Predictions of a model fitted to DFT for possibly hypothetical materials

With ML-r2SCAN+rVV10, we obtain for Y₄SnNSe₂ (R3̄m) a bulk modulus of 87 GPa.
With ML-DFT-r2SCAN, we obtain for the (113) face of HfTaOs₄Al₂ (P4/mmm) a work function of 4.43 eV.
With ML-DFT-r2SCAN, we obtain for LaMnC (Pnma) an estimated band gap of 0.00 eV.
With ML-DFT-r2SCAN, we obtain for the (110) face of BeGaAl₂GeN₅ (C222₁) a surface energy of 2.23 J/m2.
Calculations on the (111̄) face of Hg₂P₃Cl (C2/c) (from the bulk band edges) with ML-DFT-r2SCAN yield an ionization energy of 5.81 eV.
With ML-DFT-r2SCAN, we obtain for AuAl5Te8 (P-42m) a mean lattice thermal conductivity with one isotope of each element at 300 K by the Boltzmann equation in r2SCAN of 1.15 W/(m K).
With ML-r2SCAN+rVV10, we obtain for Pa-3 PdSb2(110) on Pnma SrH2(100) (remark: this method failed a lab check) a work of separation of 0.99 J/m².
Calculations on BaZr₀.₅Sn₀.₅O₃/PbTiO₃ (substrate: LaYO₃(001)) with an ML model of a dielectric-dependent hybrid with spin–orbit coupling (remark: this method failed a lab check) yield an electron barrier from the first layer into the second of -2.72 eV.